Estimated by a model fitted to DFT

polar orthorhombic hafnium oxide, nitrogen diffusing interstitially, charge state -3 / estimated DFT-r2SCAN / migration barrier 1.33 eV